| Compound | Theory | Remark | Threshold voltage shift [V] |
|---|---|---|---|
| a-SiO₂/a-HfO₂ interface with In–Ta oxide interlayer (cation ratio 50:50) | ML-r2SCAN meta-GGA | a learned potential made the glass; this method failed a lab check; the HfO2 is largely crystalline | -0.12 |
| a-SiO₂/a-HfO₂ interface with B–Ti oxide interlayer (cation ratio 50:50) | ML-r2SCAN meta-GGA | a learned potential made the glass; this method failed a lab check; the HfO2 is largely crystalline | -0.11 |
| a-SiO₂/a-HfO₂ interface with Th–V oxide interlayer (cation ratio 75:25) | ML-r2SCAN meta-GGA | a learned potential made the glass; this method failed a lab check; the HfO2 is largely crystalline | -0.32 |
| a-SiO₂/a-HfO₂ interface with Cs–Mo oxide interlayer (cation ratio 75:25) | ML-r2SCAN meta-GGA | a learned potential made the glass; this method failed a lab check; the HfO2 is largely crystalline | -1.74 |
| a-SiO₂/a-HfO₂ interface with Eu–Tc oxide interlayer (cation ratio 75:25) | ML-r2SCAN meta-GGA | a learned potential made the glass; this method failed a lab check; the HfO2 is largely crystalline | -0.37 |
| amorphous SiO₂/HfO₂ stack with an oxide layer whose cations are 50% aluminum and 50% lutetium at a combined areal density of 10.9×10¹⁴ cm⁻² | ML-r2SCAN meta-GGA | a learned potential made the glass; this method failed a lab check; the HfO2 is largely crystalline | -0.09 |
| a-SiO₂/a-HfO₂ interface with Te–In oxide interlayer (cation ratio 75:25) | ML-r2SCAN meta-GGA | a learned potential made the glass; this method failed a lab check; the HfO2 is largely crystalline | -0.68 |
| a-SiO₂/a-HfO₂ interface with Li–Ga oxide interlayer (cation ratio 50:50) | ML-r2SCAN meta-GGA | a learned potential made the glass; this method failed a lab check; the HfO2 is largely crystalline | -0.52 |
| a-SiO₂/a-HfO₂ interface with Mo–Be oxide interlayer (cation ratio 50:50) | ML-r2SCAN meta-GGA | a learned potential made the glass; this method failed a lab check; the HfO2 is largely crystalline | -0.02 |
| amorphous SiO2/HfO2 with an oxide layer of 75% Li and 25% Ga | ML-r2SCAN meta-GGA | a learned potential made the glass; this method failed a lab check; the HfO2 is largely crystalline | -0.70 |
| amorphous SiO2/HfO2 with an oxide layer of 75% Ga and 25% P | ML-r2SCAN meta-GGA | a learned potential made the glass; this method failed a lab check; the HfO2 is largely crystalline | 0.00 |
| amorphous SiO2/HfO2 with an oxide layer of 75% Sn and 25% Zr | ML-r2SCAN meta-GGA | a learned potential made the glass; this method failed a lab check; the HfO2 is largely crystalline | -0.06 |
| amorphous SiO2/HfO2 with an oxide layer of 75% Sc and 25% Ta | ML-r2SCAN meta-GGA | a learned potential made the glass; this method failed a lab check; the HfO2 is largely crystalline | -0.10 |
| a-SiO₂/a-HfO₂ interface with Y–Pr oxide interlayer (cation ratio 75:25) | ML-r2SCAN meta-GGA | a learned potential made the glass; this method failed a lab check; the HfO2 is largely crystalline | -0.46 |
| a-SiO₂/a-HfO₂ interface with V–Al oxide interlayer (cation ratio 75:25) | ML-r2SCAN meta-GGA | a learned potential made the glass; this method failed a lab check; the HfO2 is largely crystalline | -0.07 |
| amorphous SiO₂/HfO₂ with a dipole layer of Al oxide | ML-r2SCAN meta-GGA | a learned potential made the glass; this method failed a lab check; the HfO2 is largely crystalline | 0.20 |